RbU12Fe2HO33 (P21/c) was studied in ML-DFT-r2SCAN, where its predicted band-gap energy equals 0.32 eV.
Bi(0001)/Bi<sub>2</sub>Se<sub>3</sub> monolayer was studied in ML-r²SCAN+rVV10 with HSE06 band edges (remark: this method failed a lab check), where its n-SBH equals -0.77 eV.
Within ML-DFT-r2SCAN, Ba<sub>2</sub>Ni<sub>7</sub>Al<sub>12</sub> (P-6) is found to have a shear modulus of 45.7 GPa.
R3m NiS(10-11) on Pna21 BeSiN2(010) was studied in ML-r²SCAN+rVV10 with HSE06 band edges (remark: this method failed a lab check), where its n-SBH equals 3.96 eV.
Within ML-r²SCAN+rVV10, a Pd<sub>5</sub>B<sub>2</sub>(100)/LaH<sub>2</sub>(111) junction (remark: this method failed a lab check) is found to have an ideal work of separation (W<sub>sep</sub>) of 2.49 J m-2.
the SrVO<sub>3</sub>(110) surface (Pm-3m) was studied in ML-DFT-r2SCAN, where its surface energy equals 1.12 J m-2.
Within ML-DFT-r2SCAN, amorphous Nb63Si20Ti17 (remark: a learned potential made the glass; the modulus is about 15% above a fully relaxed glass's) is found to have an E-modulus of 145 GPa.
Within ML-DFT-r2SCAN, La<sub>4</sub>AlSi (P4/mmm) is found to have a plasma frequency of 2.91 eV.
Within ML-r²SCAN+rVV10, R-3m PdCoO2(0001) on P-4m2 Si3Ge(110) [diamond structure (100)] (remark: this method failed a lab check) is found to have an ideal work of separation (W<sub>sep</sub>) of 4.77 J m-2.
a Nb(100)/ZrRu(100) junction, fit 4 was studied in ML-r²SCAN+rVV10 (remark: this method failed a lab check), where its ideal work of separation (W<sub>sep</sub>) equals 5.20 J m-2.
Within ML-r²SCAN+rVV10, an AlAs(110)/Y<sub>2</sub>GeO<sub>5</sub>(20-1) junction (remark: this method failed a lab check) is found to have an ideal work of separation (W<sub>sep</sub>) of 1.12 J m-2.
LaRu<sub>2</sub> on an AlN(000-1) substrate was studied in ML-DFT-r2SCAN, where its γ<sub>int</sub> equals 1.28 J m-2.
AgMnTe2 (P42/mmc) was studied in ML-r²SCAN+rVV10, where its plasma frequency equals 2.58 eV.
Interstitial Cu in Sc2Si2O7 (Fd-3m) was studied in an ML model of the study of a defect (r²SCAN, against HSE06's band edges) (remark: further charges may be stable), where its E<sub>form</sub> (mid-gap Fermi level, growth conditions favoring the defect) equals 5.11 eV.
Cs<sub>2</sub>Sr<sub>2</sub>O<sub>3</sub> (P4<sub>2</sub>/nmc) was studied in ML-r²SCANh, where its predicted band-gap energy equals 3.09 eV.
Within ML-DFT-r2SCAN, Ba<sub>4</sub>O<sub>3</sub>Te (I-42m) is found to have an electron band mass of 0.53 mₑ.